A fitted model's guesses for real and hypothetical materials (not first-principles results).

Calculations on CaAl3SiN5 in I41/a (at 300 K) with ML-r²SCAN yield a four phonon percent of heat carrying phonons scattering of 5.55.

Calculations on Mg₄As₉P₃O₂₄ in P1̄ (absolute temperature 300 K) with ML-r²SCAN yield a four phonon percent of heat carrying phonons scattering of 15.9.

Calculations on CaTi2MnO6 in R3 (at 300 K) with ML-r²SCAN+U yield a four phonon percent of heat carrying phonons scattering of 5.78.

Calculations on Na₃WO₄Br in P4/nmm (absolute temperature 300 K) with ML-r²SCAN yield a four phonon percent of heat carrying phonons scattering of 21.8.